README: all listed values are machine-learned estimates of what the stated method would give and should not be cited as calculations or measurements. Some random noise has been added.

Our ML-estimated r²SCAN estimate of the segregation energy (dopant energy at the best interface site minus that inside the semiconductor) for substitutional Sb on the Si site at the RhSi/SiGe(100) interface (remark: an idealized interface) is -0.9 eV.
For reference, the ML-estimated r²SCAN segregation energy (minimum dopant energy over interface sites minus its energy within the semiconductor) for an interstitial Ta atom at the boundary between Ge(110) and a film of Ti3Au (remark: an idealized interface) is about -3.64 eV.
The segregation energy (energy change on moving the dopant from inside the semiconductor to its most stable interface site) that ML-estimated r²SCAN assigns to one Au atom in an interstitial position at the buried interface of Gd5Si3 (relaxed from COD 1533596)-covered Si(111) (remark: an idealized interface) is -3.8 eV.
Our ML-estimated r²SCAN estimate of the interface segregation energy (referenced to the dopant inside the semiconductor, negative if the best interface site attracts it) for an interface between V2C and Si(100) containing an interstitial Ti atom (remark: an idealized interface) is -1.84 eV.
